formula	symmetry	method	remark	predicted bandgap [eV]
Ba$_{6}$Ru$_{3}$O$_{14}$	P3, no. 143	ML-hybrid DFT (HSE06)	-	1.44
LaCeCu$_{2}$O$_{2}$S$_{2}$	P4mm, no. 99	ML-hybrid DFT (HSE06)	-	2.45
C10H11N3O3	Cc	ML-hybrid DFT (HSE06)	-	3.25
RaCuCrTe$_{3}$	Cmcm, no. 63	ML-hybrid DFT (HSE06)	-	0.00
ScAu2Zn2Ga	P-4m2	ML-hybrid DFT (HSE06)	-	0.00
KBaSr$_{3}$AlP$_{4}$	P2$_{1}$/c, no. 14	ML-hybrid DFT (HSE06)	-	1.80
Zn2Mn8Se7S3	P2	ML-G0W0 with spin-orbit coupling	-	2.85
Mg$_{4}$P$_{2}$IBr	I-4, no. 82	ML-hybrid DFT (HSE06)	-	2.92
Er$_{2}$Al$_{3}$N$_{5}$	P2/m, no. 10	ML-DD-RSH-CAM with spin-orbit coupling	4f levels left out	2.35
Lu$_{3}$Bi$_{2}$Te	P6$_{3}$/mmc, no. 194	ML-hybrid DFT (HSE06)	-	0.00
NaNH$_{2}$	I-4, no. 82	ML-hybrid DFT (HSE06)	-	3.80
CoRh$_{2}$Se$_{6}$	C2/m, no. 12	ML-hybrid DFT (HSE06)	-	0.00